These calculated values have been blurred a little, so none is exact.

The value we adopt for the approximate r²SCAN metastable (2-/3-) triple acceptor level above the valence band of the complex formed by a Mg-for-Zr substitution and a C-for-O substitution in baddeleyite (zirconium(IV) oxide) is about 3.21 eV.
For Mg on Hf's site next to Y on Hf's site in monoclinic HfO2 (P21/c), we find the approximate HSE06 metastable (-/2-) double acceptor level above the valence band to be 1.7 eV.
Based on approximate HSE06, the metastable (-/2-) double acceptor level above the valence band for the complex formed by a Zr vacancy and a Ti-for-Zr substitution in monoclinic zirconium(IV) oxide (P21/c) (remark: the host may rearrange around Ti_Zr–v_Zr(-2); Ti_Zr–v_Zr can rearrange into a lower defect) is estimated at about 1.75 eV.
The approximate r²SCAN data give the metastable (-/2-) double acceptor level above the valence band for Mg on Hf's site next to interstitial H in HfO2 (Pca21) as about 5.06 eV.
